## In3AlN (No. 65)
ML-r²SCAN results
lowest plasma frequency ω_p: 4.12 eV